Q: What does ML-DFT-r2SCAN give for a (10-1)-oriented Sr2CaWO6 surface (C2/m)?
A: The ionization potential is 5.64 eV.

Q: What does ML-r2SCAN+rVV10 give for a (11-20)-oriented Mn2Cu2PdO6 surface (R-3c)?
A: The ionization potential is 5.47 eV.

Task: estimate the ML-r2SCAN+rVV10 result for a (101)-oriented HoAgSe2 surface (P212121) (remark: 4f levels left out).
Answer: ionization potential 5.50 eV

Q: What does ML-r2SCAN+rVV10 give for a (100)-oriented CsTaN2 surface (P-1)?
A: The ionization potential is 2.58 eV.

Q: What does ML-DFT-r2SCAN give for a (1-10)-oriented Si6Bi2As4S21 surface (P1)?
A: The ionization potential is 6.02 eV.

Q: What does ML-DFT (LDA) give for a (110)-oriented scandium niobate surface (C2/c)?
A: The ionization potential is 6.74 eV.

Task: estimate the ML-DFT-r2SCAN result for the (0001) surface of Ca2O(OH)2 (R-3m).
Answer: ionization potential 4.50 eV

Task: estimate the ML-DFT-r2SCAN result for the (201) surface of Mg3TeO6 (P21/c).
Answer: ionization potential 6.16 eV

Q: What does ML-DFT-r2SCAN give for the (210) surface of Cs4Hg3MgGa4Te12 (P2)?
A: The ionization potential is 4.80 eV.

Q: What does ML-r2SCAN+rVV10 give for the (01-18) surface of K3NiS2 (R-3c)?
A: The ionization potential is 2.28 eV.

Q: What does ML-r2SCAN+U give for a (112)-oriented Mg14MnCrO16 surface (Pmmm)?
A: The ionization potential is 2.84 eV.

Q: What does ML-DFT-r2SCAN give for a (001)-oriented Be7FeO7N surface (P21212)?
A: The ionization potential is 5.49 eV.